Machine-learning estimates, not calculations

ferroelectric orthorhombic HfO2, 1NN complex of an extra Cu atom between lattice sites with As occupying one O site / estimated HSE06 (remark: shallow levels aren't counted) / (+3/+2) level measured from the valence band maximum: 2.07 eV
ZrO2 (P42/nmc), Pd migration by the interstitial mechanism, tetragonal, charge 0 / estimated r2SCAN / migration energy: 1.23 eV